Estimated by a model fitted to DFT

α-quartz silicon(IV) oxide, N–Li complex (NO–LiSi) by surrogate HSE06 -> pair binding energy (positive = bound) for neutral pair from neutral constituents 3.64 eV
4H-carborundum, substitutional vanadium on the Si site adjacent to substitutional Be on the Si site by ML-HSE06 -> pair binding energy (positive = bound) for Be_Si^-1 + vanadium_Si^0 → (Be_Si–vanadium_Si)^-1 1.14 eV
wurtzite AlN in P63mc, Be on Al's site next to Sc on Al's site by surrogate HSE06 -> pair binding energy (positive = bound) for Be_Al^-1 + Sc_Al^0 → (Be_Al–Sc_Al)^-1 0.1 eV
alpha-Al2O3 in R-3c, Nb on Al's site next to a vacancy of Al by ML-predicted HSE06 -> pair binding energy (positive = bound) for Nb_Al^+2 + V_Al^-1 → (Nb_Al–V_Al)^+1 1.85 eV
wurtzite gallium mononitride, O–Hf complex (ON–HfGa) by ML-estimated HSE06 -> pair binding energy (positive = bound) for Hf_Ga^+1 + O_N^+1 → (Hf_Ga–O_N)^+2 -0.52 eV
Si2N2O in Cmc21, vacancy of N next to interstitial H by surrogate HSE06 -> pair binding energy (positive = bound) for V_N^-1 + H_i^+1 → (V_N–H_i)^0 3.48 eV
ZnTe in F-43m, O on Te's site next to interstitial O by ML-HSE06 -> pair binding energy (positive = bound) for O_Te^0 + O_i^0 → (O_Te–O_i)^0 0.62 eV
elemental silicon-I, Pd–Ag complex (PdSi–AgSi) by surrogate HSE06 -> pair binding energy (positive = bound) for p-type limit, EF = Ev 1.34 eV